{"compound": "HfGa3 on α-Ga2O3(0001)", "method": "ML-DFT-r2SCAN", "interface energy [J/m²]": -0.54}
{"compound": "monolayer TiS3 on Pd(110)", "method": "ML-r²SCAN+rVV10", "unrelaxed work of separation [J/m²]": 1.84}
{"compound": "(21-30)-oriented CaNi2Al surface", "space_group": "P63/mmc", "method": "ML-r²SCAN+rVV10", "surface energy [J/m2]": 1.51}
{"compound": "(111)-oriented Na3PdIn2Ba3 surface", "space_group": "Pnma", "method": "ML-DFT-r2SCAN", "work function [eV]": 2.28}
{"compound": "ordered Zr0.5Ti0.5Al3", "space_group": "P-6m2", "method": "ML-DFT-r2SCAN", "shear modulus [GPa]": 72}
{"compound": "CsScF4", "space_group": "Ama2", "method": "ML-DFT-r2SCAN", "electronic permittivity": 2.19}
{"compound": "Li4V5O12", "space_group": "C2/c", "method": "ML-r²SCAN+U", "shear modulus [GPa]": 59}
{"compound": "P-3m1 SnS2(0001) on I41/amd TbVO4(100)", "method": "ML-r²SCAN+rVV10 with HSE06 band edges", "remark": "4f levels left out", "valence offset (film less substrate) [eV]": 1.25}